Machine-learning estimates, not calculations

According to ML-predicted r²SCAN+rVV10, a film of In4Sn3O12 (100) on Ar (110) has a work of separation of 0.17 J/m².
At the ML-predicted r²SCAN+rVV10 level, a film of Al (100) on RbErO2 (0001) (remark: this method failed a lab check: work of separation) shows a work of separation of 0.29 J/m².
According to ML-predicted r²SCAN+rVV10, a film of KZnF3 (110) on CaI2 (0001) has a work of separation of 0.22 J/m².
At the ML-predicted r²SCAN+rVV10 level, a film of NdTe (100) on ZrCoBi (110) (remark: this method failed a lab check: work of separation) shows a work of separation of 1.46 J/m².
According to ML-predicted r²SCAN+rVV10, P3121 Se(10-10) on I-42d AgAlTe2(101) has a work of separation of 0.21 J/m².
According to ML-predicted r²SCAN+rVV10, a film of AlInP2 (001) [zincblende (100)] on MgS (100) has a work of separation of 0.45 J/m².
At the ML-predicted r²SCAN+rVV10 level, a film of LaCu2 (10-11) on TaC (100) shows a work of separation of 2.05 J/m².
According to ML-predicted r²SCAN+rVV10, Fm-3m Na2S(111) on Fm-3m Na2O(110) has a work of separation of 0.67 J/m².